Approximate values: calculated results with some random noise added.

Modelling Ru (20-21) GB with O_i (site 1) + B_i (site 3) + O_Ru (loose site) with approximate r2SCAN (Ansatz, relaxing), one finds that the per-defect segregation energy is -1.2 eV.
As for O-vacancy-assisted migration of O-site C in monoclinic hafnium dioxide (charge state 0), the Em in the (1 0 0) plane (upper bound) with approximate DFT-r2SCAN comes out at about 2.9 eV.
With exchange and correlation described by approximate HSE06 + spin-orbit coupling, the VBM of the first layer relative to the second layer for In0.875Ga0.125As0.8125P0.1875/In0.1875Ga0.8125As0.1875Sb0.8125 on GaSb(001) is about -0.50 eV.
Checked the approximate r2SCAN (Ansatz, on VASP's structure) ΔSBH for electrons for As for Si in plane 4 (site 1, with 4 Si as neighbours) at a contact of amorphous Ti0.33Si0.67 on Si, sample 3 and got -0.91 eV.
With approximate HSE06 + spin-orbit coupling, the VBM of the first layer relative to the second layer for InGaAs (18.75% In)/In0.1875Ga0.8125As0.875Sb0.125 grown on In0.1875Ga0.8125As(001) is about -0.25 eV.
As for the Ta-N pair (Ta_Hf–N_O) in hafnium zirconate (Pc, atomically ordered alloy), the lowest energy found relative to the nearest-neighbour configuration for defects 4.54 Å apart in charge state 0 with approximate DFT-r2SCAN comes out at about 0.16 eV.
Based on approximate DFT-HSE06, the Eb (positive means attraction) for neutral pair from neutral constituents for Ge on La's site next to Hf on La's site in hexagonal La2O3 (P-3m1) (remark: the host may rearrange around Ge_La–Hf_La(0); a level of Hf_La(0) may be missing) is estimated at 2.0 eV.
Evaluating the E_seg (from bulk Si) for the Si0.75Ge0.25/Si(001) heterostructure with an interfacial Ge or Si atom replaced by Te (1.69×10¹⁴ cm⁻²) (remark: the alloy is an ordered stand-in) with approximate DFT-r2SCAN gives -0.1 eV.
Approximate r2SCAN (Ansatz, unrelaxed, k points: 2, spin orbit: False) puts the segregation energy relative to the bulk for a-Ti0.50Si0.50/Si (contact sample 14, dopant: Sb_Si, plane 5, site 1, NN: 4 Si) at about -0.1 eV.
The approximate DFT-HSE06 data give the migration barrier for 3D diffusion for As-vacancy-assisted migration of As-site Te in zinc-blende aluminium arsenide (charge state 0) as 2.54 eV.
The approximate DFT-r2SCAN data give the solute energy relative to the main interface site (substituted for Ge, second atomic layer on the Si0.5Ge0.5 side) for Mg in place of Ge or Si at the interface of Si0.5Ge0.5 on Si(001) (1.69×10¹⁴ per cm²) (remark: the alloy is an ordered stand-in) as 0.12 eV.
Note that the approximate DFT-r2SCAN segregation energy E_seg from the In0.5Al0.5P interior for interstitial F at the In0.5Al0.5P/In0.5Ga0.5P(001) interface (0.78×10¹⁴ cm⁻²) is -0.1 eV.
Approximate DFT-r2SCAN puts the E(2+/4+) - E_VBM for the O-O pair (O_C–O_C) in 4H-carborundum (remark: O_C–O_C(+4) may not be converged) at 0.31 eV.
Property: unrelaxed work of adhesion; system: largely disordered BaW on amorphous ZrO2 with 7 O/nm² between them (remark: a learned potential made the glass); approximate DFT-r2SCAN value: about 2.2 J/m2.
Our approximate DFT-HSE06 estimate of the Eb (positive means attraction) for neutral pair from neutral constituents for La on Hf's site next to a vacancy of O in HfSiO4 (I41/amd) is about 3.43 eV.
